Estimated by a model fitted to DFT

estimated r2SCAN+rVV10 run on Pm-3m ErMg(110) on Pnnm RuSb2(010) (remark: this method failed a lab check: work of separation) finished: work of separation W_sep = 2.41 J/m2
estimated r2SCAN+rVV10 run on Ta3AlC2(0001) (P63/mmc)/Nb2B3(010) (Cmcm) junction finished: work of separation W_sep = 4.62 J/m2
estimated r2SCAN+rVV10 run on lead(001)/Hf-terminated strontium hafnate (101) (remark: this method failed a lab check: a work of adhesion's change between two substrates) finished: work of separation W_sep = 0.66 J/m2
estimated r2SCAN+rVV10 run on KErTe2(10-11) (R-3m)/zinc chromite (110) (Fd-3m) junction finished: work of separation W_sep = 1.04 J/m2
estimated r2SCAN+rVV10 run on Im-3m Na(110) on P4/mmm NbRu(101) finished: work of separation W_sep = 1.48 J/m2
estimated r2SCAN+rVV10 run on Sc5Ge3(10-10) (P63/mcm)/magnesium aluminate (110) (Fd-3m) junction (remark: this method failed a lab check: work of separation) finished: work of separation W_sep = 2.5 J/m2
estimated r2SCAN+rVV10 run on zirconium monotelluride (10-10) (P-6m2)/ruthenium(10-11) (P63/mmc) junction finished: work of separation W_sep = 2.2 J/m2
estimated r2SCAN+rVV10 run on copper(100) (Fm-3m)/RuIn3(001) (P42/mnm) junction (remark: this method failed a lab check: work of separation) finished: work of separation W_sep = 2.23 J/m2
estimated r2SCAN+rVV10 run on tungsten carbide (10-11) (P-6m2)/silver gallium sulfide (110) (I-42d) junction (remark: this method failed a lab check: work of separation) finished: work of separation W_sep = 2.25 J/m2
estimated r2SCAN+rVV10 run on 4H silicon carbide (0001)B/RbDyO2(0001) (R-3m) junction finished: work of separation W_sep = 0.75 J/m2
estimated r2SCAN+rVV10 run on cobalt(111) (Fm-3m)/ditungsten carbide (111) (Pbcn) junction finished: work of separation W_sep = 4.06 J/m2
estimated r2SCAN+rVV10 run on zirconium oxysulfide (110) (P213)/cobalt(II,III) oxide (110) (Fd-3m) junction finished: work of separation W_sep = 1.92 J/m2
estimated r2SCAN+rVV10 run on lead chlorofluoride (001) (P4/nmm)/bismuth oxyfluoride (001) (P4/nmm) junction finished: work of separation W_sep = 0.34 J/m2
estimated r2SCAN+rVV10 run on lanthanum bismuthide (100) (Fm-3m)/Ti2AlN(10-10) (P63/mmc) junction finished: work of separation W_sep = 1.15 J/m2
estimated r2SCAN+rVV10 run on bismuth(0001) (R-3m)/germanium(100) (Fd-3m) junction (remark: this method failed a lab check: work of separation) finished: work of separation W_sep = 0.74 J/m2
estimated r2SCAN+rVV10 run on lanthanum lutetium oxide (001) (Pnma)/potassium telluride (110) (Fm-3m) junction finished: work of separation W_sep = 0.77 J/m2